Neural-network predictions for known or invented materials (not first-principles results)

compound & symmetry & theory & remark & result \\
\hline
RbHoS$_2$(10-11)/BaB$_2$Se$_6$(001) stack & - & ML-r²SCAN+rVV10 with HSE06 band edges & 4f levels left out & valence offset (film less substrate) 0.2 eV \\
Gd15AcBi16O48 & R3 & ML-GW (G₀W₀@r²SCAN) & - & estimated band gap 4.2 eV \\
amorphous Hf$_{0.75}$Zr$_{0.18}$Ti$_{0.07}$O$_2$ & - & ML-r²SCAN+rVV10 & a learned potential made the glass & formation energy -3.7 eV/atom \\
NaCl(100)/RbLuO$_2$(10-14) & - & ML-r²SCAN+rVV10 & this method failed a lab check & work of separation 0.4 J/m² \\
amorphous As$_{14}$Co$_{67}$Nb$_{19}$ & - & ML-r²SCAN & a learned potential made the glass & density 8.7 g/cm³ \\
GaSb$_{0.8125}$P$_{0.1875}$/Cd$_{0.875}$Mg$_{0.125}$Se$_{0.1875}$Te$_{0.8125}$ heterojunction on a (001) CdTe substrate & - & ML-HSE06 + SOC & this method failed a lab check & hole barrier from the first layer into the second 0.9 eV \\
Rb3IrSn2Cl9 & P-3m1 & ML-r²SCAN+U+rVV10 & - & formation energy -1.5 eV per atom \\
Ti dissolved in Mo at 400 K & - & ML-r²SCAN & - & free energy of segregation to grain boundaries -0.1 eV \\